These calculated values have been blurred a little, so none is exact

BN (space group F-43m), Be on B's site next to Si on B's site; approximate DFT-HSE06; E<sub>bind</sub> (energy cost of separating the pair) for E<sub>F</sub> at midgap: 0.8 eV
monoclinic ZrO2 (space group P21/c), Mg on Zr's site next to N on O's site; approximate DFT-HSE06; E<sub>bind</sub> (energy cost of separating the pair) for (Mg<sub>Zr</sub>–N<sub>O</sub>)′′′ formed from Mg<sub>Zr</sub>′′ + N<sub>O</sub>′: -0.62 eV
3C-silicon carbide (space group F-43m), B–Al complex (B<sub>C</sub>–Al<sub>Si</sub>); approximate DFT-HSE06; E<sub>bind</sub> (energy cost of separating the pair) for E<sub>F</sub> at the CBM: -1.04 eV
HfZrO<sub>4</sub> (HZO) (space group Pc), Ta–Sc complex (Ta<sub>Hf</sub>–Sc<sub>Hf</sub>), ordered alloy; approximate DFT-HSE06 (remark: some electrons of Sc_Hf–Ta_Hf(-4) may be the host's own; some electrons of Ta_Hf(-3) may be the host's own); E<sub>bind</sub> (energy cost of separating the pair) for (Sc<sub>Hf</sub>–Ta<sub>Hf</sub>)′′′′ formed from Sc<sub>Hf</sub>′ + Ta<sub>Hf</sub>′′′: -0.54 eV
2H-molybdenum disulphide, vacancy–N complex (V<sub>S</sub>–N<sub>S</sub>); approximate DFT-HSE06; E<sub>bind</sub> (energy cost of separating the pair) for neutral pair from neutral constituents: 1.41 eV
m-hafnia, Sn–Ca complex (Sn<sub>Hf</sub>–Ca<sub>Hf</sub>); approximate DFT-HSE06; E<sub>bind</sub> (energy cost of separating the pair) for (Ca<sub>Hf</sub>–Sn<sub>Hf</sub>)′′ formed from Ca<sub>Hf</sub>′′ + Sn<sub>Hf</sub><sup>×</sup>: -0.08 eV
zinc-blende gallium(III) arsenide, H–Cu complex (H<sub>i</sub>–Cu<sub>Ga</sub>); approximate DFT-HSE06; E<sub>bind</sub> (energy cost of separating the pair) for (Cu<sub>Ga</sub>–H<sub>i</sub>)<sup>×</sup> formed from Cu<sub>Ga</sub>′ + H<sub>i</sub><sup>•</sup>: 1.33 eV
low quartz (silicon dioxide), Ge–B complex (Ge<sub>Si</sub>–B<sub>Si</sub>); approximate DFT-HSE06; E<sub>bind</sub> (energy cost of separating the pair) for E<sub>F</sub> at midgap: 0.03 eV
monoclinic gallium(III) oxide, H–Zn complex (H<sub>i</sub>–Zn<sub>Ga</sub>); approximate DFT-HSE06; E<sub>bind</sub> (energy cost of separating the pair) for E<sub>F</sub> at midgap: 0.58 eV
zinc-blende CdTe (space group F-43m), In on Cd's site next to a vacancy of Cd; approximate DFT-HSE06; E<sub>bind</sub> (energy cost of separating the pair) for neutral pair from neutral constituents: 1.22 eV
wurtzite GaN (space group P63mc), As on N's site next to Ca on Ga's site; approximate DFT-HSE06 (remark: As_N–Ca_Ga(+4) can rearrange into a lower defect; As_N–Ca_Ga(+4) may not be converged; As_N–Ca_Ga can rearrange into a lower defect; the host may rearrange around As_N–Ca_Ga(+4)); E<sub>bind</sub> (energy cost of separating the pair) for (As<sub>N</sub>–Ca<sub>Ga</sub>)<sup>••••</sup> formed from As<sub>N</sub><sup>•</sup> + Ca<sub>Ga</sub><sup>•</sup> + 2 h⁺: 1.5 eV
bixbyite In2O3 (space group Ia-3), interstitial O next to interstitial O; approximate DFT-HSE06; E<sub>bind</sub> (energy cost of separating the pair) for neutral pair from neutral constituents: 0.17 eV